Values estimated by a neural network for possibly hypothetical materials (not calculations):

Calculations on orthorhombic Y2SnS5 [Pbam] with ML-r2SCAN yield an ionic permittivity of 11.3. Calculations on an AgScSe2(10-12)/InSe(0001) [P-6m2] junction with ML-r²SCAN+rVV10 with HSE06 band edges yield a conduction offset (film less substrate) of 0.55 eV. Calculations on tetragonal Tl4PbHf3 [I4/mcm] with ML-r²SCAN+rVV10 yield a cohesive energy with spin-orbit coupling of 3.57 eV/atom. Calculations on Hf in contact with H-terminated diamond(001) with ML-r²SCAN with HSE06 band edges (remark: this method failed a lab check) yield a hole barrier of 0.81 eV. With ML-r²SCAN and HSE06, we obtain for Pb2GaPaO6 [Fm-3m] an ionic permittivity of 73. With ML-r2SCAN, we obtain for orthorhombic Y21ScAl21In20Cu13 [Cmm2] an interband ε2 (3 eV) of 15.5. With ML-r²SCAN+U and HSE06, we obtain for rhombohedral BaY3Ga3TiO12 [R3] a largest thickness coupling k2 of 7.74 %. Calculations on RbPdF6 [P-1] with ML-r²SCAN+U yield a hole density of states mass of 10.3 m_e. Calculations on orthorhombic Li4Ni(NH2)6 [C2221] with ML-r2SCAN yield a largest shear thickness coupling k2 of 0.1 %. With ML-r2SCAN, we obtain for rhombohedral LaSc2Cu2Ga2 [R-3m] a permittivity at 633 nm (ε2) of 19.6. With ML-r2SCAN, we obtain for sillenite-type Bi12TiO20 an elastic constant (C12) of 28 GPa. Calculations on cubic Al14Co11Ru2 [Fd-3m] with ML-r2SCAN yield a transverse sound speed of 4.36 km/s.